Properties predicted by machine learning for possibly hypothetical materials.

When a neutral C monovacancy (V_C) in LaLiC [P4/mmm] (μ_C at the C-rich limit) is calculated with ML-r²SCAN+rVV10, the energy of formation is 1.0 eV.
We ran ML-r²SCAN with HSE06 band edges on an Al-for-B substitution (Al_B) in BaNaB₅O₉ [P2₁/c] (growth conditions giving the lowest defect formation energy) (remark: further charges may be stable) and found that its defect formation energy with EF halfway between the VBM and CBM is 0.9 eV.
We ran ML-r²SCAN on the (0001) surface of KHf2N3 [P63/mmc] (from the bulk band edges) and found that its ionization potential is 1.7 eV.
When the AuGeSb₂(114) surface [I-42d] is calculated with ML-r²SCAN+rVV10, the work function φ is 4.6 eV.
When Hf₁₁InPd₆ [C2] is calculated with ML-r²SCAN, the K0 is 142 GPa.
When ScAsSe₃ [P2₁/m] is calculated with ML-r²SCAN+rVV10 (remark: without LO-TO splitting), the maximum zone-center phonon frequency (no LO-TO splitting) is 292 1/cm.
When amorphous Bi46P13Te41 is calculated with ML-r²SCAN with HSE06's shift (remark: a learned potential made the glass; this method failed a lab check), the estimated optical band gap (Tauc) is 0.7 eV.
We ran ML-r²SCAN+U on MgCuP₂O₇ [P-1] and found that its effective mass of holes is 13 mₑ.
When Sn₂Tl₂ZrGdF₁₃ [R-3] is calculated with ML-r²SCAN+U, the effective mass of holes is 4 mₑ.
When amorphous hafnium-boron-carbon (72 at.% Hf, 24 at.% B and 4 at.% C) is calculated with ML-r²SCAN (remark: a learned potential made the glass), the mass density is 12.8 g/cm3.
We ran ML-r²SCAN on the NpCa₄N₅(310) surface [I4/m] and found that its ionization potential is 3.2 eV.
We ran ML-r²SCAN on As as a dilute alloying solute in rhodium [P4₁32] and found that its solution energy E_sol (elemental solute reference) is -0.5 eV.
When Ag on the Cs site (Ag_Cs) in CsAgS [Pnma] (growth conditions giving the lowest defect formation energy) is calculated with ML-r²SCAN with HSE06 band edges (remark: further charges may be stable), the defect formation energy with EF halfway between the VBM and CBM is 0.9 eV.
When Ba2HgS5 [Pnma] is calculated with ML-r²SCANh (remark: without LO-TO splitting), the maximum zone-center phonon frequency (no LO-TO splitting) is 489 1/cm.
We ran ML-r²SCAN+rVV10 on GaIn₆Sb₂As₅ [P-1] and found that its conduction-band effective mass is 0.05 mₑ.
When Cu(111) on top of YOF(0001) is calculated with ML-r²SCAN+rVV10 with HSE06 band edges, the φBn is 3.3 eV.
We ran ML-HSE06 + spin-orbit coupling on the Hg₀.₅₆₂₅Zn₀.₄₃₇₅S₀.₅Se₀.₅–Zn₀.₅Hg₀.₅S heterointerface, coherently strained to (001)-oriented GaAs (remark: this method failed a lab check) and found that its conduction band step from the first layer to the second layer is 0.2 eV.
When ordered K₀.₂Na₀.₈F [I4₁/a] is calculated with ML-r²SCAN, the conduction-band effective mass is 0.6 mₑ.
When Gd on GaAs(001) is calculated with ML-r²SCAN, the interface energy is -3.7 J/m^2.
We ran ML-r²SCAN on Mn₆N [Cmcm] and found that its E_form is -0.2 eV per atom.
We ran ML-r²SCAN on a neutral Sn vacancy in VNiSn [Pnma] (Sn-rich) and found that its energy of formation is 2.5 eV.
When NiSb₂As₂O₁₁ [P2₁/c] is calculated with ML-r²SCAN+U, the effective mass of holes is 8 mₑ.
We ran ML-r²SCAN+rVV10 with HSE06 band edges on Ia-3 In2O3(110) on I4/mmm Bi2O2Se(103) and found that its valence band step from the substrate to the film is -1.8 eV.
We ran ML-r²SCAN on Mn₄Ge₄PtAu₃ [Pnma] and found that its electron-phonon resistivity at 300 K is 49 micro-ohm cm.